triclinic BaSiB2Se6 (P1, #1); ML-DFT (r2SCAN) (remark: without LO-TO splitting); top zone-centre optical mode: 629 1/cm
trigonal Sr3Al3Ge2SbO14 (P321, #150); ML-DFT (r2SCAN) (remark: without LO-TO splitting); top zone-centre optical mode: 890 1/cm
monoclinic Gd2ScCuO6 (P2_1/c, #14); ML-r2SCAN+U (remark: without LO-TO splitting); top zone-centre optical mode: 639 1/cm
Sr2Ru3O8 (C2/m); ML-DFT (r2SCAN) (remark: without LO-TO splitting); top zone-centre optical mode: 642 1/cm
AgAl3S5 (P-1); ML-r2SCAN+rVV10 (remark: without LO-TO splitting); top zone-centre optical mode: 518 1/cm
monoclinic Y3Lu3Zr2In3Sb3O25 (C2/c, #15); ML-hybrid DFT (HSE06) (remark: without LO-TO splitting); top zone-centre optical mode: 777 1/cm
orthorhombic Mn3Ga2As4 (Pnma, #62); ML-HSEsol (remark: without LO-TO splitting); top zone-centre optical mode: 271 1/cm
orthorhombic Al5As3S3 (Pmm2, #25); ML-DFT (r2SCAN) (remark: without LO-TO splitting); top zone-centre optical mode: 491 1/cm
PdSc2O4 (P212121); ML-DFT (r2SCAN) (remark: without LO-TO splitting); top zone-centre optical mode: 660 1/cm
trigonal Cs4Zr5O12 (P-3m1, #164); ML-DFT (r2SCAN) (remark: without LO-TO splitting); top zone-centre optical mode: 798 1/cm
Mg2CdS3 (Fdd2); ML-r2SCAN+rVV10 (remark: without LO-TO splitting); top zone-centre optical mode: 367 1/cm
orthorhombic Cd3Si3Hg2As10 (Pna2_1, #33); ML-r2SCAN+rVV10 (remark: without LO-TO splitting); top zone-centre optical mode: 409 1/cm
CdFe3(CO3)4 (R3); ML-r2SCAN+U (remark: without LO-TO splitting); top zone-centre optical mode: 1486 1/cm
rhombohedral LiLaSeS (R3m, #160); ML-DFT (r2SCAN) (remark: without LO-TO splitting); top zone-centre optical mode: 286 1/cm
orthorhombic CsDy2Cl7 (Pnma, #62); ML-r2SCAN+rVV10 (remark: without LO-TO splitting); top zone-centre optical mode: 295 1/cm
PdInF6 (P-1); ML-DFT (r2SCAN) (remark: without LO-TO splitting); top zone-centre optical mode: 575 1/cm
SrMoO4 (I41/a); ML-PBE0 (remark: without LO-TO splitting); top zone-centre optical mode: 926 1/cm
CaNi2O3 (Pmmn); ML-PBEsol+U (remark: without LO-TO splitting); top zone-centre optical mode: 559 1/cm
RaYFeO4 (Pnma); ML-r2SCAN+U (remark: without LO-TO splitting); top zone-centre optical mode: 673 1/cm
orthorhombic NaTa2CdAgO7 (Immm, #71); ML-DFT (r2SCAN) (remark: without LO-TO splitting); top zone-centre optical mode: 877 1/cm
rhombohedral YOF (R-3m, #166); ML-DFT (r2SCAN) (remark: without LO-TO splitting); top zone-centre optical mode: 507 1/cm
tetragonal SrB2ZnO5 (I4/mcm, #140); ML-DFT (r2SCAN) (remark: without LO-TO splitting); top zone-centre optical mode: 1401 1/cm
double perovskite Nd2CoMnO6; ML-r2SCAN+U (remark: without LO-TO splitting); top zone-centre optical mode: 628 1/cm
Hf2TiGa2Ir2W (P-4); ML-DFT (r2SCAN) (remark: without LO-TO splitting); top zone-centre optical mode: 253 1/cm